Surrogate-model predictions

Zn(0001) on TaSi2(0001) (C40 structure)
functional: ML-r2SCAN+rVV10
remark: this method has passed no lab check, and failed one on pairs that react
interface separation energy: 2.19 J/m^2

I4/mcm Ta2Ni(110) on P6/mmm BaAg5(10-10)
functional: ML-r2SCAN+rVV10
work of separation per unit area: 2.87 J/m^2

tetragonal AgGaS2(101) covered by NaCl-type LiH(100)
functional: ML-r2SCAN+rVV10
work of separation per unit area: 0.7 J/m^2

orthorhombic Si2N2O(110) covered by monoclinic Ta2O5(110)
functional: ML-r2SCAN+rVV10
work of separation per unit area: 1.97 J/m^2

tetragonal BaSrTi2O6(100) [perovskite (110)] covered by cubic RhSi(110)
functional: ML-r2SCAN+rVV10
remark: this method failed a lab check: work of separation
work of separation per unit area: 1.43 J/m^2

Pca21 PtGeSe(010) on F-43m NbRuSb(100)
functional: ML-r2SCAN+rVV10
work of separation per unit area: 2.24 J/m^2

L12 VIr3(100) covered by hexagonal Mo2GaC(10-10)
functional: ML-r2SCAN+rVV10
work of separation per unit area: 3.72 J/m^2

cubic KCl(100) covered by L12 VIr3(100)
functional: ML-r2SCAN+rVV10
remark: this method failed a lab check: work of separation
work of separation per unit area: 0.57 J/m^2

L10 NbIr(101) covered by hexagonal TiSe(10-10)
functional: ML-r2SCAN+rVV10
work of separation per unit area: 2.39 J/m^2

zircon-type YVO4(100) covered by β-Zr2N2S(0001)
functional: ML-r2SCAN+rVV10
work of separation per unit area: 1.07 J/m^2

orthorhombic Pd2B(110) covered by cubic VN(100)
functional: ML-r2SCAN+rVV10
work of separation per unit area: 1.68 J/m^2

hexagonal Li3P(0001) covered by orthorhombic TiSi(001)
functional: ML-r2SCAN+rVV10
remark: this method failed a lab check: work of separation
work of separation per unit area: 1.16 J/m^2

tetragonal Cs2HgO2(101) covered by rhombohedral Sb2Te2Se(0001)
functional: ML-r2SCAN+rVV10
work of separation per unit area: 0.21 J/m^2

B2 VTc(110) covered by cubic ZrRh3(100)
functional: ML-r2SCAN+rVV10
work of separation per unit area: 5.22 J/m^2

Pm-3m BaMoO3(110) on P63/mmc WS2(0001)
functional: ML-r2SCAN+rVV10
remark: this method failed a lab check: work of separation
work of separation per unit area: 0.45 J/m^2

orthorhombic PdSe2(001) covered by hexagonal NbAu2(11-20)
functional: ML-r2SCAN+rVV10
remark: this method failed a lab check: work of separation
work of separation per unit area: 1.73 J/m^2

cubic ZrRh3(100) covered by L21 Co2FeAl(110)
functional: ML-r2SCAN+rVV10
work of separation per unit area: 4.46 J/m^2

Sc(0001) on CaCO3(10−14) (calcite structure)
functional: ML-r2SCAN+rVV10
remark: this method failed a lab check: a work of adhesion's change between two substrates
interface separation energy: 1.1 J/m^2

tetragonal PbClF(001) covered by face-centered cubic Ag(111)
functional: ML-r2SCAN+rVV10
remark: this method failed a lab check: work of separation
work of separation per unit area: 0.41 J/m^2

Pt(001)/Li3PO4(010)
functional: ML-r2SCAN+rVV10
remark: this method failed a lab check: a work of adhesion's change between two substrates
interface separation energy: 0.76 J/m^2

fcc Cu(100) covered by cubic NiAl(111)
functional: ML-r2SCAN+rVV10
work of separation per unit area: 3.33 J/m^2

tetragonal Sn(100) covered by fcc Pt(111)
functional: ML-r2SCAN+rVV10
work of separation per unit area: 3.12 J/m^2

Pm-3n Mo3Ga(100) on Pnma NiSi(011)
functional: ML-r2SCAN+rVV10
work of separation per unit area: 4.09 J/m^2

cubic TaC(100) covered by fcc Au(100)
functional: ML-r2SCAN+rVV10
work of separation per unit area: 1.9 J/m^2

orthorhombic Sb2Se3(101) covered by monoclinic Sr2B2O5(001)
functional: ML-r2SCAN+rVV10
work of separation per unit area: 0.36 J/m^2

tetragonal AgIn5Se8(001) covered by tetragonal Y2BiO2(001)
functional: ML-r2SCAN+rVV10
remark: this method failed a lab check: work of separation
work of separation per unit area: 2.06 J/m^2

β-W(110) covered by fcc Pt(100)
functional: ML-r2SCAN+rVV10
work of separation per unit area: 6.25 J/m^2

tetragonal YSi2(103) covered by cubic PtSn2(110)
functional: ML-r2SCAN+rVV10
work of separation per unit area: 1.25 J/m^2

bcc Na(110) covered by cubic TaN(100)
functional: ML-r2SCAN+rVV10
work of separation per unit area: 0.65 J/m^2

orthorhombic Mg2SiO4(010) covered by rhombohedral MgPdF6(01-12)
functional: ML-r2SCAN+rVV10
work of separation per unit area: 1.48 J/m^2

P63/mmc RhTe(10-10) on P63mc PbI2(0001)
functional: ML-r2SCAN+rVV10
remark: this method failed a lab check: work of separation
work of separation per unit area: 0.22 J/m^2

cubic Ca(111) covered by tetragonal Nb4O5(201)
functional: ML-r2SCAN+rVV10
work of separation per unit area: 1.8 J/m^2